Estimated by a model fitted to DFT

According to ML-r²SCAN+rVV10, the VIr<sub>3</sub>(110) (Pm-3m)/GeSe(001) (Pnma) interface (remark: this method failed a lab check: work of separation) has an ideal work of separation (W<sub>sep</sub>) of 2.75 J m⁻².
According to ML-r²SCAN+rVV10, Nb(110) on Ga2O3(100) (β-gallia structure) (remark: this method failed a lab check: a work of adhesion's change between two substrates) has a separation work of 1.66 J m⁻².
At the ML-r²SCAN+rVV10 level, the LuMg(110) (Pm-3m)/W(110) (Pm-3n) interface shows an ideal work of separation (W<sub>sep</sub>) of 3.83 J m⁻².
According to ML-r²SCAN+rVV10, P-6m2 WC(10-10) on Pm-3m K3OI(100) (remark: this method failed a lab check: work of separation) has an ideal work of separation (W<sub>sep</sub>) of 0.85 J m⁻².